# Neural-network predictions for known or invented materials

ThNi6Hg3 (space group R-3m, No. 166); ML-r2SCAN; modulus of rigidity (G): 39.1 GPa
Ba3SmSe7 (space group Imm2); ML-r2SCAN+rVV10; modulus of rigidity (G): 19.6 GPa
Ba2RhGa (space group R3m, No. 160); ML-r2SCAN+rVV10; modulus of rigidity (G): 4.9 GPa
Cu2MgSiTe2S2 (space group C2, No. 5); ML-r2SCAN+rVV10; modulus of rigidity (G): 26.5 GPa
Ti3CoNi4F22 (space group P-1, No. 2); ML-r2SCAN+U; modulus of rigidity (G): 35.6 GPa
MnTiTe4 (space group P2/m, No. 10); ML-r2SCAN+D4; modulus of rigidity (G): 13.8 GPa
Ni2GeO3 (space group P-1); ML-r2SCAN; modulus of rigidity (G): 48.0 GPa
YSc4S5 (space group Immm); ML-r2SCAN; modulus of rigidity (G): 57 GPa
Ti7ZnNi16O32 (space group I-42m, No. 121); ML-r2SCAN+U; modulus of rigidity (G): 75 GPa
Ba6ON2F3 (space group R3m); ML-r2SCAN; modulus of rigidity (G): 22.0 GPa
Na3Nd2YSe2O4 (space group Cm, No. 8); ML-r2SCAN; modulus of rigidity (G): 38.2 GPa
Ca2Lu7Nb14Si3W7 (space group I4/mmm, No. 139); ML-r2SCAN; modulus of rigidity (G): 45.3 GPa